# Learned estimates of DFT results for materials that may not exist (not calculations)

ErSi/4H-SiC(0001̄) | ML-r²SCAN | specific interface energy γi: 2.02 J m-2